Bi2CaO4 (space group I41/a) by ML-DFT-r2SCAN → maximum longitudinal phonon frequency at the Gamma point 600 1/cm